Compound & Symmetry & Method & γ_surf [J/m²] \\
\hline
Te2SbAs3(01-12) & P-3m1 & ML-r2SCAN+rVV10 & 0.35 \\
MgHfCo2P2(1 0 0) & P21/m & ML-r2SCAN & 1.58 \\
BaMg8Gd3O12(0 0 1) & P4/mmm & ML-r2SCAN & 0.61 \\
Ti6VIr5(1 5 1) & Cmmm & ML-r2SCAN & 2.34 \\
Ge5TeS4(01-12) & R3m & ML-r2SCAN+rVV10 & 0.32 \\
germanium dioxide(1 0 0) & P21/c & ML-r2SCAN+rVV10 & 1.29 \\
HfTiNbC2P(1 0 0) & Amm2 & ML-r2SCAN & 1.92 \\
Pd4MnHg3(1 1 2) & P4/mmm & ML-r2SCAN & 1.05 \\